Estimated by a model fitted to DFT

[estimated r²SCAN+rVV10] cubic ZrB12(111)/hexagonal PbI2(0001) [4H polytype] (remark: this method failed a lab check: work of separation): work of separation (WoS) = 0.36 J/m²
[estimated r²SCAN+rVV10] P-31m Ta2N(11-2-1) on P63mc BeO(10-10) (remark: this method failed a lab check: work of separation): work of separation (WoS) = 1.61 J/m²
[estimated r²SCAN+rVV10] tetragonal PbTiO3(100)/trigonal SrMg2Sb2(0001): work of separation (WoS) = 1.36 J/m²
[estimated r²SCAN+rVV10] Pb(001) deposited on N-terminated TaN(10−12) (tungsten carbide structure) (remark: this method has passed no lab check, and failed one on pairs that react): interfacial cleavage energy = 0.89 J/m²
[estimated r²SCAN+rVV10] cubic ScAl3(110)/hexagonal WSe2(0001) (remark: this method failed a lab check: work of separation): work of separation (WoS) = 0.64 J/m²
[estimated r²SCAN+rVV10] F-43m GaN(110) on Cmc21 Si2N2O(010): work of separation (WoS) = 1.74 J/m²
[estimated r²SCAN+rVV10] hexagonal MoN(10-10)/antiperovskite Ti3InN(100): work of separation (WoS) = 4.3 J/m²
[estimated r²SCAN+rVV10] Ni(111) deposited on ZnO(10−10) (wurtzite type) (remark: this method failed a lab check: a work of adhesion's change between two substrates): interfacial cleavage energy = 1.97 J/m²